BaInBS4 (Pmc21) / ML-r2SCAN+rVV10 / shear modulus: 19.9 GPa
Hf (I-43m), isolated Zn solute atom / ML-r2SCAN / heat of solution from its element: 0.01 eV
monolayer GaS on Al(111) / ML-r2SCAN+rVV10 / unrelaxed work of separation: 0.30 J/m²
Mg2Sc2Te5 (C2/c), (010) surface, from the bulk band edges / ML-HSE06 / ionization potential: 5.23 eV
Al0.91Si0.09OxNy glass (N/(N+O) = 0.58) / ML-r2SCAN with HSE06's shift (remark: a learned potential made the glass; this method failed a lab check) / predicted Tauc gap: 4.25 eV
TiNiPdSn (F-43m), (110) slab / ML-r2SCAN / surface energy: 1.41 J/m²
L12 NbIr3(100) on cubic Y2Ti2O7(100) / ML-r2SCAN+rVV10 with HSE06 band edges (remark: this method failed a lab check) / electron barrier: 0.83 eV
Hf2Zr7Rh2 (C2/m), (001) slab / ML-r2SCAN / surface energy: 1.74 J/m²